Hg in Ir at 450 K by ML-r2SCAN → grain boundary segregation free energy -1.03 eV
Al(Mo) alloy at 400 K by ML-r2SCAN → grain boundary segregation free energy -0.36 eV
Co in Ru at 450 K by ML-r2SCAN → grain boundary segregation free energy -0.33 eV
Ni(Sb) alloy at 450 K by ML-r2SCAN → grain boundary segregation free energy -0.76 eV
Pb in Pd at 550 K by ML-r2SCAN → grain boundary segregation free energy -0.35 eV
Ti(Hf) alloy at 550 K by ML-r2SCAN → grain boundary segregation free energy -0.15 eV
Co(S) alloy at 400 K by ML-r2SCAN → grain boundary segregation free energy -1.11 eV
Ta(Hg) alloy at 600 K by ML-r2SCAN → grain boundary segregation free energy -0.50 eV